Machine-learning estimates

According to ML-r2SCAN, tetragonal PdRhIrZn in I-4m2 has an E_coh of 4.69 eV atom⁻¹. At the ML-r2SCAN level, tetragonal ScHfGeZn in P4/mmm shows a ρ0 × λ of 13.8 ×10⁻¹⁶ Ω m². According to ML-r2SCAN, orthorhombic Au4InGeTe2 in Fmmm has a width of the hyperbolic region of 0.000 eV. According to ML-r2SCAN, orthorhombic Pd2TeO6 in P212121 has a reflectance R (hν < Eg) of 0.313.